Surrogate-model predictions for real and hypothetical materials (not calculations).

formula & space group & functional & remark & maximum zone-center phonon frequency (no LO-TO splitting) [cm-1] \\
\hline
Y$_2$GeRuO$_8$ & C2 & ML-r²SCAN & without LO-TO splitting & 814 \\
Rb$_3$CaBr$_5$ & I4/mcm & ML-r2SCAN+rVV10 & without LO-TO splitting & 237 \\
SiSn$_2$Ge$_3$O$_9$ & Pm & ML-r2SCAN+rVV10 & without LO-TO splitting & 971 \\
Cs$_2$Ge$_3$O$_6$(O$_2$) & P$\bar{1}$ & ML-HSE06 & without LO-TO splitting & 964 \\